Crystal & Symmetry & Case & Functional & Remark & Result \\
\hline
Ca7Ir2Se2O19 & P-1, triclinic & - & ML-r2SCAN and HSE06 & - & static dielectric constant κ 16.0 \\
LaSc0.5Al0.5O3/LaScO3 interface grown on LaInO3(001) & - & - & an ML model of a dielectric-dependent hybrid with spin–orbit coupling & this method failed a lab check & CBO (LaScO3 − LaAl0.5Sc0.5O3) -0.02 eV \\
SiS2 & P21/c & Pd on Si's site, in the growth that favours it most & ML-r2SCAN with HSE06 band edges & further charges may be stable & ΔHf (EF = E_VBM + Eg/2) 2.02 eV \\
amorphous Ta34Hf29Nb23Ge14 oxide & - & - & ML-r2SCAN with HSE06's shift & a learned potential made the glass; this method failed a lab check & estimated Tauc-plot optical bandgap 4.50 eV \\
AgSSe(211) slab & Pnma, orthorhombic & - & ML-r²SCAN & - & surface energy per unit area 0.25 J/m^2 \\
Sr3SnBr8(310) slab & I4/mmm, tetragonal & - & ML-r²SCAN & - & ionisation energy 6.42 eV \\
MgAl2C2 & P-3m1, trigonal & Pd_Mg & ML-HSE06 & further charges may be stable & (+1/0) charge transition level above the VBM 0.42 eV \\
Cu3NbS4(100)/HfS2(0001) & - & - & ML-r2SCAN+rVV10 & this method failed a lab check & work of separation (WoS) 0.55 J/m^2 \\
SiB2O5 & Cmc2_1, orthorhombic & - & ML-GW (G0W0 from r2SCAN) & - & estimated bandgap 10.66 eV \\
Ta4MgMo & P4/mmm, tetragonal & - & ML-r²SCAN & - & shear modulus G 66 GPa \\
GeInTlSe4 & P4/nbm, tetragonal & - & ML-r2SCAN+rVV10, without spin-orbit coupling, over all directions & - & electron band mass 0.45 m_0 \\
amorphous La59Ni41 oxynitride with 39% N & - & - & ML-r²SCAN & a learned potential made the glass & static relative permittivity εr 24.2 \\
amorphous Al59La41 oxynitride with 41% N & - & - & ML-r2SCAN with HSE06's shift & a learned potential made the glass; this method failed a lab check & estimated Tauc-plot optical bandgap 3.72 eV \\
PO2(120) slab & Pmn2_1, orthorhombic & - & ML-r2SCAN+rVV10 & - & ionisation energy 7.70 eV \\
Sr6Hf3In3O16 & P-31c & Sr migration by the vacancy mechanism, charge: 2, path: the easiest & ML-HSE06 on a learned potential's paths & - & migration energy ΔEm 1.72 eV \\
amorphous As54Ge14Se32 & - & - & ML-r2SCAN+D3 & a learned potential made the glass & formation energy per atom 0.01 eV/atom \\